Estimates, from a fitted model

# ML-estimated thermal conductivity κ [W/(m K)]; ML-estimated linear expansion coefficient [×10⁻⁶ K⁻¹]; ML-estimated melting point T_m [kelvin]; ML-estimated bulk modulus B [GPa]
Ba2Sr3Si2NiGe: 0.81 15 1314 35.5
SnGeO4: 36.9 4.7 1726 223
Ce3SnO8 (cerium tin oxide): 5.9 10 2325 185